Zn3Fe2GeS8 (space group P-42_1c) / ML-r²SCAN / electronic permittivity by r2SCAN 6.85
CaCdZn2O4 (space group I-42m) / ML-r²SCAN / electronic permittivity 4.20
Ca3Al2TiO8 (space group P2_1) / ML-HSE06, on the structure from r2SCAN / electronic permittivity 3.53
MgTi2Si4O12 (space group P1) / ML-r2SCAN+U and HSE06 / electronic permittivity 3.00